amorphous Si67Zr21Na12 oxynitride with 55% N was studied in ML-r²SCAN+rVV10 (remark: a learned potential made the glass), where its average number of nearest neighbors per cation equals 4.5.